Estimates, from a fitted model

Table. ML-estimated heat of formation [eV/atom].
Nb₂EuO₆: -3.1
LaGe3: -0.58
iron(III) selenide: -0.35
Co₂NbNdSiO₈: -2.7
NiCoTi₂: -0.40
Ni₆Au₂₃Y₄: -0.33
Ta₀.₀₂V₀.₉₈Se₁.₀₄₃: -1.0
OsHf₂: -0.52